Surrogate-model predictions

1. Hf0.5Zr0.5O2 in hafnia's polar orthorhombic form, with Hf and Zr in alternate (001) planes, 1NN complex of the Be_Hf substitutional defect with the C_Zr substitutional defect: surrogate HSE06 (remark: shallow levels aren't counted) energy of the 0/-2 transition above the valence band top 1.62 eV
2. diamond cubic Si (Fd-3m), Bi on Si's site next to interstitial Li: surrogate HSE06 (remark: shallow levels aren't counted) +1/0 level, VBM-referenced 0.94 eV
3. monoclinic ZrO2 (P21/c), complex of C substituting for O and a K atom at an interstitial site: estimated HSE06 (remark: shallow levels aren't counted) +4/+3 thermodynamic level (from VBM) 2.74 eV
4. CuAu-I ordered InGaAs2, Al on In's site next to Li on In's site, an ordered alloy: ML-estimated HSE06 (remark: shallow levels aren't counted) (-1/-2) level measured from the valence band maximum 0.24 eV